Surrogate-model predictions (not calculations).

| crystal | symmetry | functional | remark | result |
|---|---|---|---|---|
| (210)-oriented In3Se6Y surface | P21/m | ML-r2SCAN+rVV10 | - | IP 5.88 eV |
| CaAuIn2 | Cmcm | ML-r²SCAN | - | estimated band gap 0.00 eV |
| In0.1875Al0.5625Ga0.25As0.9375Sb0.0625/SiGe (Ge content 68.75%) heterojunction (substrate: Ge(110)) | - | ML-HSE06+SOC | this method failed a lab check | conduction band step from In0.1875Al0.5625Ga0.25As0.9375Sb0.0625 to Si0.3125Ge0.6875 -0.21 eV |
| Co4S5Zn | I-4m2 | ML-r2SCAN+rVV10 | - | compression modulus 78 GPa |